Estimates, from a fitted model

Columns: ML-estimated polycrystalline bulk modulus [GPa]; ML-estimated mean atomic volume [Å³/atom]; ML-estimated formation enthalpy [eV/atom]; ML-estimated Young's modulus [GPa]
Ag2GaS3 59 21.8 -0.47 46
NiSe0.0712S0.8188 (Fm-3m, No. 225) 113 14.32 -0.48 140
K7AsO6 (R3) 34.1 19.56 -1.69 36
MnFeTi4O10 165 11.43 -2.90 170
Ba1.97Ca0.03NdNbO6 133 15.66 -3.34 150
GdPd3Si0.0105B0.3395 146 16.29 -0.81 130
Na4SeO5 (I4/m, No. 87) 57 12.31 -1.66 80
Li3CdGa3SeS6 48.0 20.8 -1.12 57
Li3Al0.4B0.6H6 24.3 8.80 -0.35 45
Dy3ReGa7 95 18.86 -0.58 150
Ca(ClO3)2 24.6 14.90 -0.84 33
MnCrO3 200 9.69 -2.21 240
Sm0.65La0.35ScO3 170 13.03 -3.90 220
CsEuIn3Co4As7 57 21.7 -0.46 80
LiLaS2 (R-3m, No. 166) 51 22.3 -2.11 71
Li4Ca3Ge2N6 (C2/m, No. 12) 95 11.81 -0.83 160